Estimates for ideal, clean interfaces

## tetragonal HfH₂(112) on top of orthorhombic SrCaGe(001)
ML-estimated r2SCAN+rVV10 results
remark: this method failed a lab check: work of separation
work of interfacial separation: 1.54 J/m^2